Machine-learning estimates for possibly hypothetical materials (not simulated directly)

ML-r²SCAN run on Mg5SnNb12O36 (C2/m), (100) surface finished: ionization potential (IP) = 5.66 eV
ML-r²SCAN run on monoclinic CdNa2O3SeSn (Pc, No. 7), (010) face finished: ionization potential (IP) = 5.29 eV
ML-r²SCAN run on triclinic O5Sr3Zr (P1, No. 1), (-111) face finished: ionization potential (IP) = 4.03 eV
ML-r2SCAN+U run on monoclinic CaCuO3Y (P21/c, No. 14), (100) face finished: ionization potential (IP) = 4.39 eV
ML-r²SCAN run on TlGa3O6 (Ia-3), (111) surface finished: ionization potential (IP) = 6.78 eV
ML-r²SCAN run on tetragonal Cu2O5S (P43212, No. 96), (101) face finished: ionization potential (IP) = 6.98 eV
ML-r²SCAN run on orthorhombic Ga4K3NaO8 (Pca21, No. 29), (010) face finished: ionization potential (IP) = 4.33 eV
ML-r2SCAN+rVV10 run on tetragonal CuNa2S4Sb (I-42m, No. 121), (102) face finished: ionization potential (IP) = 4.82 eV
ML-r²SCAN run on Ba3Bi2O8 (R-3m), (0001) surface finished: ionization potential (IP) = 4.57 eV
ML-r2SCAN+rVV10 run on orthorhombic SeSn3Te2 (Cmc21, No. 36), (010) face finished: ionization potential (IP) = 4.42 eV
ML-r²SCAN run on rhombohedral AsK3O3S (R3c, No. 161), (11-20) face finished: ionization potential (IP) = 4.07 eV
ML-r²SCAN run on triclinic C8HgLaO8 (P1, No. 1), (-221) face finished: ionization potential (IP) = 6.44 eV
ML-r²SCAN run on monoclinic CrFeO5Y (P21/c, No. 14), (10-2) face finished: ionization potential (IP) = 5.27 eV
ML-r2SCAN+rVV10 run on MgZnS2 (Pmc21), (013) surface finished: ionization potential (IP) = 6.59 eV
ML-r²SCAN run on hexagonal Al4STe3 (P63mc, No. 186), (10-10) face finished: ionization potential (IP) = 5.32 eV
ML-r²SCAN run on monoclinic Ba3La2O6 (C2/m, No. 12), (10-1) face finished: ionization potential (IP) = 3.69 eV
ML-r²SCAN run on rhombohedral HScSe2 (R-3m, No. 166), (0001) face finished: ionization potential (IP) = 5.23 eV
ML-r²SCAN run on cubic SeZn (F-43m, No. 216), (110) face finished: ionization potential (IP) = 5.96 eV
ML-r²SCAN run on orthorhombic BaLiO3Y (Cmcm, No. 63), (011) face finished: ionization potential (IP) = 4.18 eV
ML-r²SCAN run on Ca3Y3AgS8 (R-3m), (10-17) surface finished: ionization potential (IP) = 5.01 eV
ML-r²SCAN run on orthorhombic Cd2Ge5N8 (Cmc21, No. 36), (010) face finished: ionization potential (IP) = 5.40 eV
ML-r²SCAN run on orthorhombic B3LiO5 (Pna21, No. 33), (100) face finished: ionization potential (IP) = 7.35 eV
ML-r²SCAN run on monoclinic Ca2F2O2 (C2/m, No. 12), (401) face finished: ionization potential (IP) = 5.25 eV
ML-r2SCAN+U run on Ca2TiO4 (Pbca), (001) surface finished: ionization potential (IP) = 4.60 eV